Machine-learning estimates, not calculations

Crystal & Space group & System & Functional & Remark & Result \\
\hline
alpha-alumina & R-3c, no. 167 & Ca_Al–N_i pair & ML-HSE06 hybrid DFT & shallow levels aren't counted & transition level below conduction band (0/-1) 4.72 eV \\
germanium (Ge) & - & La_Ge–O_i pair & estimated HSE06 hybrid DFT & shallow levels aren't counted & transition level below conduction band (+1/-1) 0.34 eV \\
BN & F-43m & Hf on B's site next to O on N's site & ML-estimated HSE06 hybrid DFT & shallow levels aren't counted & transition level below conduction band (0/-2) 0.56 eV \\
aluminum nitride (AlN) & - & Cl_i–Cl_i pair & surrogate HSE06 hybrid DFT & shallow levels aren't counted & transition level below conduction band (+2/+1) 3.09 eV \\
monoclinic zirconia & - & Al_Zr–In_Zr pair & ML-predicted HSE06 hybrid DFT & shallow levels aren't counted & transition level below conduction band (+1/0) 4.74 eV \\